## (011)-oriented orthorhombic FeSc₃N surface (Cmcm, #63)
ML-DFT-r2SCAN results
electron work function: 3.33 eV

## Rh8GaSn2 (P4/mmm), (102) surface
ML-DFT-r2SCAN results
electron work function: 4.67 eV

## (10-11)-oriented hexagonal Ga₃Th surface (P6₃/mmc, #194)
ML-DFT-r2SCAN results
electron work function: 4.10 eV

## FeRu2Si3 (P212121), (310) surface
ML-DFT-r2SCAN results
electron work function: 4.81 eV

## (011)-oriented orthorhombic La₂SmNiBRuN₂ surface (Imm2, #44)
ML-DFT-r2SCAN results
electron work function: 2.42 eV

## (100)-oriented cubic AlFeHf₂ surface (Fm-3m, #225)
ML-DFT-r2SCAN results
electron work function: 3.92 eV

## LiAl2Ga (I4/mmm), (001) surface
ML-DFT-r2SCAN results
electron work function: 3.87 eV

## (103)-oriented tetragonal RuTa₅N₅ surface (I4mm, #107)
ML-DFT-r2SCAN results
electron work function: 4.04 eV

## (110)-oriented orthorhombic Ir₃ZrMg₂ surface (Cmmm, #65)
ML-DFT-r2SCAN results
electron work function: 3.94 eV

## LaNi4Zn (Cmmm), (131) surface
ML-DFT-r2SCAN results
electron work function: 3.72 eV

## (110)-oriented cubic GaYb₃O surface (Pm-3m, #221)
ML-DFT-r2SCAN results
electron work function: 2.77 eV

## (10-11)-oriented hexagonal AlGa₃Sc₂ surface (P6₃/mmc, #194)
ML-DFT-r2SCAN results
electron work function: 3.82 eV